Machine-learning estimates, not calculations

Calculations on Fm-3m TiN(100) on F-43m ZnTe(110) with ML-predicted r2SCAN+rVV10 (remark: this method failed a lab check: work of separation) yield a work of interfacial separation of 0.51 J/m2.
Calculations on BaMg2P2(0001) [P-3m1]/KNdS2(0001) [R-3m] with ML-predicted r2SCAN+rVV10 yield a work of interfacial separation of 0.37 J/m2.
With ML-predicted r2SCAN+rVV10, we obtain for Fm-3m Co2MnSi(111) on P41212 Ti5Si4(100) a work of interfacial separation of 4.58 J/m2.
With ML-predicted r2SCAN+rVV10, we obtain for Cu2O(111) [Pn-3m]/B6O(10-11) [R-3m] a work of interfacial separation of 2.6 J/m2.
Calculations on Ir(111) on a LiF(001) substrate with ML-predicted r2SCAN+rVV10 (remark: this method failed a lab check: a work of adhesion's change between two substrates) yield a work of separation (WoS) of 0.47 J/m2.
Calculations on P63/mmc AuSn(10-10) on Pnnm FeP2(101) with ML-predicted r2SCAN+rVV10 (remark: this method failed a lab check: work of separation) yield a work of interfacial separation of 1.6 J/m2.
Calculations on Fm-3m PrH2(111) on F-43m GaAs(111)B with ML-predicted r2SCAN+rVV10 (remark: this method failed a lab check: work of separation) yield a work of interfacial separation of 1.65 J/m2.
Calculations on TiTe2(0001) [P-3m1]/MoSi2(001) [I4/mmm] with ML-predicted r2SCAN+rVV10 yield a work of interfacial separation of 0.81 J/m2.
With ML-predicted r2SCAN+rVV10, we obtain for Pm-3m ScRh3(111) on Pbam Ca2SnO4(010) (remark: this method failed a lab check: work of separation) a work of interfacial separation of 2.55 J/m2.
Calculations on Ta(100) [Im-3m]/TbMg(111) [Pm-3m] with ML-predicted r2SCAN+rVV10 yield a work of interfacial separation of 2.63 J/m2.
With ML-predicted r2SCAN+rVV10, we obtain for YGe3(021) [Cmcm]/CaPdF6(11-20) [R-3] (remark: this method failed a lab check: work of separation) a work of interfacial separation of 2.81 J/m2.
Calculations on P42/mnm MgH2(110) on Fm-3m ZrO2(111) with ML-predicted r2SCAN+rVV10 yield a work of interfacial separation of 1.03 J/m2.
With ML-predicted r2SCAN+rVV10, we obtain for Al3Sc(111) on a Ti-terminated CaTiO3(010) substrate (remark: this method failed a lab check: a work of adhesion's change between two substrates) a work of separation (WoS) of 1.56 J/m2.
With ML-predicted r2SCAN+rVV10, we obtain for Cu6Sn5(001) [C2/c]/YB12(110) [Fm-3m] a work of interfacial separation of 2.33 J/m2.
With ML-predicted r2SCAN+rVV10, we obtain for MoP(10-10) [P-6m2]/NaCl(100) [Fm-3m] (remark: this method failed a lab check: work of separation) a work of interfacial separation of 0.3 J/m2.
With ML-predicted r2SCAN+rVV10, we obtain for WC(10-10) [P-6m2]/MgBe2N2(0001) [P-3m1] (remark: this method failed a lab check: work of separation) a work of interfacial separation of 0.76 J/m2.
Calculations on As(0001) [R-3m]/Cu3Al(100) [Pmmn] with ML-predicted r2SCAN+rVV10 yield a work of interfacial separation of 1.14 J/m2.
With ML-predicted r2SCAN+rVV10, we obtain for I41md NbAs(001) on Pa-3 MgTe2(100) (remark: this method failed a lab check: work of separation) a work of interfacial separation of 1.98 J/m2.
With ML-predicted r2SCAN+rVV10, we obtain for Co2MnSi(110) [Fm-3m]/NbGa3(001) [I4/mmm] a work of interfacial separation of 3.59 J/m2.
Calculations on Nb3Sn(110) [Pm-3n]/TiSi2(010) [Cmcm] with ML-predicted r2SCAN+rVV10 yield a work of interfacial separation of 4.77 J/m2.
With ML-predicted r2SCAN+rVV10, we obtain for TiSb2(101) [I4/mcm]/ScAuSn(110) [F-43m] (remark: this method failed a lab check: work of separation) a work of interfacial separation of 1.9 J/m2.
With ML-predicted r2SCAN+rVV10, we obtain for Fm-3m PtSn2(111) on Pm-3m HoRh(111) a work of interfacial separation of 2.91 J/m2.
Calculations on PdCoO2(01-12) [R-3m]/ZnCl2(110) [Pna21] with ML-predicted r2SCAN+rVV10 (remark: this method failed a lab check: work of separation) yield a work of interfacial separation of 0.67 J/m2.
With ML-predicted r2SCAN+rVV10, we obtain for Ac(111) [Fm-3m]/In2Se3(10-10) [P61] (remark: this method failed a lab check: work of separation) a work of interfacial separation of 2.04 J/m2.